Surrogate-model predictions

Pm-3m TbHg(111) on P63/mmc InSe(0001) / surrogate r2SCAN+rVV10 (remark: this method failed a lab check: work of separation) / work of separation 1.9 J/m²
Pt2Si (101) on Sn (101) / surrogate r2SCAN+rVV10 / work of separation 2.1 J/m²
CuAu(101) on B-ended ScB2(0001) (aluminium diboride structure) / surrogate r2SCAN+rVV10 (remark: this method has passed no lab check, and failed one on pairs that react) / work of separation 3.4 J/m²
CoPt (101) on δ-NbN (100) / surrogate r2SCAN+rVV10 / work of separation 2.9 J/m²
Fe2B (101) on Si (111) / surrogate r2SCAN+rVV10 (remark: this method failed a lab check: work of separation) / work of separation 3.3 J/m²
ferroelectric orthorhombic ZrO2 (100) on tetragonal HfO2 (001) / surrogate r2SCAN+rVV10 / work of separation 2.6 J/m²
CrO2 (110) on InTaO4 (11-1) / surrogate r2SCAN+rVV10 (remark: this method failed a lab check: work of separation) / work of separation 1 J/m²
FeCo (110) on Re (0001) / surrogate r2SCAN+rVV10 / work of separation 4.9 J/m²
P-6m2 NbN(10-11) on Fm-3m Al(100) / surrogate r2SCAN+rVV10 / work of separation 3.2 J/m²
ScSi (010) on GeSe (001) / surrogate r2SCAN+rVV10 (remark: this method failed a lab check: work of separation) / work of separation 1.4 J/m²
Nb (110) on Ti (0001) / surrogate r2SCAN+rVV10 / work of separation 4.4 J/m²
MnPd (110) on Ta4AlC3 (0001) / surrogate r2SCAN+rVV10 / work of separation 4.1 J/m²